Neural-network predictions for real and hypothetical materials (not first-principles results)

With ML-r²SCAN, we obtain for rhombohedral K₄Pa₃NpN₈ [R3̄m, rhombohedral] a mean electron mass of 9.5 m_e.
Calculations on orthorhombic Ga₈FeBiO₁₆ [Fmmm, orthorhombic] with ML-r²SCAN+U yield a mean electron mass of 0.39 m_e.
Calculations on triclinic C₂₁H₂₄O₁₁ [P1, triclinic] with ML-r²SCAN+rVV10 yield a mean electron mass of 12.1 m_e.
Calculations on orthorhombic K₄BaH₆ [Cmcm, orthorhombic] with ML-r²SCAN yield a mean electron mass of 0.91 m_e.
With ML-r²SCAN+rVV10, we obtain for orthorhombic KTl₄Br₅ [Immm, orthorhombic] a mean electron mass of 0.45 m_e.
With ML-r²SCAN+rVV10, we obtain for monoclinic Tl₂NpTe₃ [C2/m, monoclinic] a mean electron mass of 7.0 m_e.
With ML-r²SCAN, we obtain for monoclinic CsSbSe₂ [P2₁/c, monoclinic] a mean electron mass of 0.66 m_e.
Calculations on monoclinic Fe₆H₁₇BClN [P2₁, monoclinic] with ML-r²SCAN+rVV10 yield a mean electron mass of 5.3 m_e.